Predictions of a model fitted to DFT for real and hypothetical materials

Task: estimate the ML-r2SCAN, from the Fermi surface result for CsNi2P2 in Cmcm.
Answer: ⟨ħω_p⟩ 3.09 eV

Q: What does ML-r²SCAN give for Sc3Cu3In2P in P-62m?
A: The bulk modulus B is 99 GPa.

Task: estimate the ML-r²SCAN result for BaRh3O6 in Cmmm.
Answer: formation energy per atom -1.35 eV/atom

Task: estimate the ML-r²SCAN result for Sc in Au at 650 K.
Answer: Gibbs free energy of grain boundary segregation -0.15 eV

Q: What does ML-r2SCAN+rVV10 with HSE06 band edges give for a manganese substitutional on tellurium in Ag2SnTeS2 in Imm2 (remark: further charges may be stable)?
A: The ε(+1/0) − Ev is 0.32 eV.

Task: estimate the ML-r²SCAN result for BaYAgS3 in P2_1.
Answer: shear modulus μ 27.9 GPa

Task: estimate the ML-r2SCAN+rVV10 with HSE06 band edges result for platinum(111) in contact with sodium tantalate (120) (orthorhombic perovskite structure).
Answer: n-type SBH 1.06 eV

Q: What does ML-r²SCAN give for MnTi6Se12 in I-4m2?
A: The ħω_p is 1.61 eV.

Q: What does ML-r2SCAN on a learned potential's paths give for potassium vacancy hopping in K4AlSe3 in C2/m (ion charge: 2, path: the easiest)?
A: The migration barrier is 0.32 eV.

Task: estimate the ML-r²SCAN result for HgGa2Se4 in I-4 (at 300 K).
Answer: isotope-pure lattice thermal conductivity (LTC) 2.10 W m-1 K-1

Task: estimate the ML-r2SCAN with HSE06's shift result for amorphous (HfO2)0.476(ZrO2)0.443(P2O5)0.081 (remark: a learned potential made the glass; this method failed a lab check).
Answer: predicted Eg (Tauc) 5.33 eV

Q: What does ML-r²SCAN give for a dilute Sc solute in magnesium in P6_3/mmc?
A: The E_sol relative to the pure solute element is 0.19 eV.

Task: estimate the ML-HSE06+D3 result for ZrBe3Ge2N6 in P-31c.
Answer: predicted energy gap 3.23 eV

Task: estimate the ML-r2SCAN with HSE06 band edges result for an iridium oxide contact on InGaAs2(001) (remark: this method failed a lab check).
Answer: n-type SBH 0.17 eV

Q: What does an ML model of a learned potential give for amorphous (SiO2)0.562(Ta2O5)0.235(Y2O3)0.072(MgO)0.131?
A: The mass density ρm is 4.65 g/cm³.

Task: estimate the ML-r2SCAN+rVV10, quasi-harmonic to first order result for Ag2CdGeS4 in I-4.
Answer: mean linear thermal expansion coefficient at 300 K from r2SCAN 5.1 10⁻⁶/K